Neural-network predictions for possibly hypothetical materials (not simulated directly):

crystal; theory; remark; VBM of In0.9375Al0.0625As0.875Sb0.125 relative to InP [eV]
In0.9375Al0.0625As0.875Sb0.125/InP on InP(001); ML-HSE06 + SOC; this method failed a lab check; 0.73